Estimates, from a fitted model

Reminder to self: ML-estimated stiffness coefficient C33 of Ta5B3 = 500 GPa.